Rough figures, taken from calculations and perturbed at random

* cubic Sc2O3 in Ia-3, Zr on Sc's site next to a vacancy of Sc: approximate HSE06 hybrid DFT (remark: the host may rearrange around Zr_Sc–v_Sc(+1)) binding energy (positive if they attract) (Zr_Sc(+1) + v_Sc(0) → Zr_Sc–v_Sc(+1)) 0.39 eV
* molybdenite (molybdenum disulphide) in P63/mmc, O_S–H_i complex: approximate HSE06 hybrid DFT transition level above valence band (+1/0) 0.58 eV
* HfO2 in Pca21, La on Hf's site next to Ta on Hf's site: approximate HSE06 hybrid DFT (remark: some electrons of La_Hf–Ta_Hf(-5) may be the host's own; La_Hf–Ta_Hf(-5) may not be converged; some electrons of La_Hf–Ta_Hf(-6) may be the host's own; La_Hf–Ta_Hf(-6) may not be converged) transition level above valence band (-5/-6) 5.82 eV
* C in Fd-3m, Be on C's site next to Mg on C's site: approximate HSE06 hybrid DFT binding energy (positive if they attract) (Be_C(0) + Mg_C(+1) → Be_C–Mg_C(+1)) 6.06 eV
* α-quartz silica in P3221, Mg_Si–H_i complex: approximate HSE06 hybrid DFT (remark: Mg_Si–H_i(-3) is lower with its parts further apart; the host may rearrange around Mg_Si–H_i(-3); Mg_Si–H_i(-3) may not be converged) binding energy (positive if they attract) (Mg_Si(-2) + H_i(-1) → Mg_Si–H_i(-3)) -1.5 eV
* 2H-aluminum nitride, Y_Al–N_i complex: approximate HSE06 hybrid DFT transition level above valence band (+2/+1) 1.03 eV
* C-type yttria, Si_Y–Si_Y complex: approximate HSE06 hybrid DFT (remark: the host may rearrange around Si_Y–Si_Y(-2)) binding energy (positive if they attract) (Si_Y(-1) + Si_Y(-1) → Si_Y–Si_Y(-2)) 0.83 eV
* Ga2O3 in C2/m, Pt migration by the interstitial mechanism, β-phase, charge +2: approximate r2SCAN meta-GGA migration barrier (along [0 1 0]) 0.8 eV
* diamond-cubic germanium in Fd-3m, In_Ge–In_Ge complex: approximate HSE06 hybrid DFT binding energy (positive if they attract) (In_Ge(-1) + In_Ge(-1) + 2 h⁺ → In_Ge–In_Ge(0)) -0.24 eV
* α-gallium nitride, C_N–V_N complex: approximate HSE06 hybrid DFT binding energy (positive if they attract) (C_N(0) + v_N(+2) → C_N–v_N(+2)) 1.28 eV
* θ-aluminum oxide in C2/m, Mg_Al–Si_Al complex: approximate HSE06 hybrid DFT binding energy (positive if they attract) (Mg_Al(-1) + Si_Al(-1) → Mg_Al–Si_Al(-2)) -0.24 eV
* diamond cubic Si in Fd-3m, Bi on Si's site next to interstitial Si: approximate HSE06 hybrid DFT binding energy (positive if they attract) (between neutral defects) -0.11 eV